Surrogate-model predictions

{"compound": "tetragonal Mo5Si3 (100) covered by cubic NdTe (100)", "method": "ML-predicted r2SCAN+rVV10", "interfacial work of separation [J m-2]": 2.1}
{"compound": "orthorhombic Fe3Al2Si4 (010) covered by orthorhombic Zr2Se (110)", "method": "ML-predicted r2SCAN+rVV10", "interfacial work of separation [J m-2]": 3.5}
{"compound": "hexagonal La (0001) covered by hexagonal Re (10-11)", "method": "ML-predicted r2SCAN+rVV10", "interfacial work of separation [J m-2]": 3.4}
{"compound": "tetragonal CaCrO4 (100) covered by hexagonal ZnS (10-10) [4H polytype]", "method": "ML-predicted r2SCAN+rVV10", "interfacial work of separation [J m-2]": 0.6}
{"compound": "cubic ZnSe (100) covered by tetragonal Ba2ZrS4 (001)", "method": "ML-predicted r2SCAN+rVV10", "interfacial work of separation [J m-2]": 0.6}
{"compound": "cubic ScS (100) covered by cubic YIr2 (110)", "method": "ML-predicted r2SCAN+rVV10", "interfacial work of separation [J m-2]": 2.9}
{"compound": "Sb(0001) on BaF2(110) (fluorite structure)", "method": "ML-predicted r2SCAN+rVV10", "remark": "this method failed a lab check: a work of adhesion's change between two substrates", "interfacial work of separation [J m-2]": 0.2}
{"compound": "film of Re (0001) on TaN-terminated TaN (0001) (ε-TaN type)", "method": "ML-predicted r2SCAN+rVV10", "remark": "this method has passed no lab check, and failed one on pairs that react", "interfacial work of separation [J m-2]": 3.4}
{"compound": "rhombohedral Bi2Te3 (0001) covered by orthorhombic Pd3Te2 (010)", "method": "ML-predicted r2SCAN+rVV10", "remark": "this method failed a lab check: work of separation", "interfacial work of separation [J m-2]": 0.8}
{"compound": "rhombohedral RbPrSe2 (10-11) covered by cubic ScAl3 (110)", "method": "ML-predicted r2SCAN+rVV10", "remark": "this method failed a lab check: work of separation", "interfacial work of separation [J m-2]": 0.7}
{"compound": "cubic ZnSe (111)B covered by orthorhombic AgCuS (001)", "method": "ML-predicted r2SCAN+rVV10", "interfacial work of separation [J m-2]": 1.4}
{"compound": "orthorhombic BaMgF4 (010) covered by tetragonal TiAl (110)", "method": "ML-predicted r2SCAN+rVV10", "remark": "this method failed a lab check: work of separation", "interfacial work of separation [J m-2]": 0.7}
{"compound": "cubic LuRh2 (100) covered by cubic TbMg (100)", "method": "ML-predicted r2SCAN+rVV10", "interfacial work of separation [J m-2]": 3.8}
{"compound": "orthorhombic Ca3Ti2O7 (100) covered by rhombohedral Ni3S2 (10-11)", "method": "ML-predicted r2SCAN+rVV10", "remark": "this method failed a lab check: work of separation", "interfacial work of separation [J m-2]": 1.1}
{"compound": "Pm-3m SrTl(110) on Fm-3m Pt(111)", "method": "ML-predicted r2SCAN+rVV10", "interfacial work of separation [J m-2]": 3.2}
{"compound": "R-3 ZnGeO3(0001) on F-43m BN(111)B", "method": "ML-predicted r2SCAN+rVV10", "interfacial work of separation [J m-2]": 2.4}
{"compound": "orthorhombic PdSe2 (001) covered by tetragonal KN3 (112)", "method": "ML-predicted r2SCAN+rVV10", "interfacial work of separation [J m-2]": 0.3}
{"compound": "Fm-3m Co2MnSi(111) on P63/mcm Hf5Al3N(0001)", "method": "ML-predicted r2SCAN+rVV10", "interfacial work of separation [J m-2]": 4.3}
{"compound": "monoclinic VS4 (11-1) covered by tetragonal FePt (101)", "method": "ML-predicted r2SCAN+rVV10", "remark": "this method failed a lab check: work of separation", "interfacial work of separation [J m-2]": 1.6}
{"compound": "cubic ScPtSb (110) covered by orthorhombic NiSb2 (010)", "method": "ML-predicted r2SCAN+rVV10", "remark": "this method failed a lab check: work of separation", "interfacial work of separation [J m-2]": 1.4}
{"compound": "orthorhombic BeO2H2 (011) covered by cubic ZnTe (100)", "method": "ML-predicted r2SCAN+rVV10", "interfacial work of separation [J m-2]": 0.6}
{"compound": "tetragonal Nb3Si2 (100) covered by cubic Cu (110)", "method": "ML-predicted r2SCAN+rVV10", "interfacial work of separation [J m-2]": 3.8}
{"compound": "tetragonal CaCrO4 (101) covered by cubic RuAl (111)", "method": "ML-predicted r2SCAN+rVV10", "remark": "this method failed a lab check: work of separation", "interfacial work of separation [J m-2]": 1.9}
{"compound": "tetragonal TiAl3 (001) covered by hexagonal Ru (10-11)", "method": "ML-predicted r2SCAN+rVV10", "interfacial work of separation [J m-2]": 5.1}